formula, space group, functional, estimated energy gap [eV]
Rb2CrS2F4, "C2/m, No. 12", ML-HSE, 1.48
CsZnIn2As3P2, "R3m, No. 160", ML-HSE, 0.87
Sr2Al4Ge2Te3Se5, I-42d, an ML model of an optimally tuned hybrid, 2.22
sodium zinc zirconium arsenide (Na2ZnZr2As4), "P-4m2, No. 115", ML-HSE, 0.00